Machine-learning estimates, not calculations

Q: What does ML-HSE06 give for Hf-site La neighboring the Hf vacancy in monoclinic HfO2 [P2_1/c] (remark: shallow levels aren't counted)?
A: The transition level ε(3−/5−) measured from the VBM is 2.56 eV.

Q: What does ML-estimated HSE06 give for Zr-site Al neighboring Zr-site Lu in ZrHfO4 [Pc] (compositionally ordered alloy) (remark: shallow levels aren't counted)?
A: The transition level ε(1+/0) measured from the VBM is 0.53 eV.